1. InBaCl5 (C2/c), for T = 300 K: ML-r2SCAN monoisotopic lattice thermal conductivity 0.64 W/(m·K)
2. Al3Sc(111) on ZnWO4(010) (wolframite structure): ML-r²SCAN+rVV10 (remark: this method failed a lab check) work of separation 1.16 J/m²
3. GaAsSb (Sb content 43.75%)/InAsP (P content 37.5%) interface on InAs0.75P0.25(001): ML-HSE06 + SOC (remark: this method failed a lab check) valence band offset ΔE_v (positive if lower in the second layer) 0.55 eV
4. amorphous Zr0.43Hf0.32Al0.25O1.875: ML-r²SCAN+rVV10 (remark: a learned potential made the glass) formation energy per atom -3.58 eV per atom
5. Mg2SbBO6 (Pnma): ML-r2SCAN elastic shear modulus 93 GPa
6. amorphous Ta0.65Bi0.35O2.15: ML-r²SCAN with HSE06's shift (remark: a learned potential made the glass; this method failed a lab check) estimated optical band gap (Tauc) 4.19 eV
7. BeHf4SiGe3C3 (C2/m): ML-r2SCAN electron-phonon resistivity at 300 K 24.0 uOhm cm
8. Ca0.5Pb0.5HfO3/BaSnO3 interface on SrHfO3(001): an ML model of a dielectric-dependent hybrid + SOC (remark: this method failed a lab check) conduction band offset ΔE_c (positive if lower in the first layer) -2.72 eV
9. β-Al0.5In0.25Ga1.25O3/β-Al0.5In0.5GaO3 interface on β-Al0.5Ga1.5O3(001): an ML model of a dielectric-dependent hybrid + SOC (remark: this method failed a lab check) conduction band offset ΔE_c (positive if lower in the first layer) -0.25 eV
10. Cu2SrF6 (C2/m): ML-r2SCAN conduction-band effective mass 31 mₑ
11. film of V2H on InGaAs2 (110): ML-r²SCAN with HSE06 band edges (remark: this method failed a lab check) electron barrier height -0.16 eV
12. BiAl4As3 (Amm2): ML-r²SCAN+rVV10 conduction-band effective mass 0.211 mₑ
13. cadmium telluride (F-43m), Cd_i migration, ion charge: 2, path: the easiest: ML-r²SCAN+rVV10 on a learned potential's paths migration energy ΔE_m 0.44 eV
14. Rh2Ni2FeGa8TiLa (Cmmm): ML-r2SCAN ω_p 2.90 eV
15. AlGaK2Te4 (I-42m): ML-DD-r²SCANH with spin-orbit coupling estimated E_g 2.09 eV
16. HfMg6S8 (Fm-3m): ML-r2SCAN conduction-band effective mass 0.75 mₑ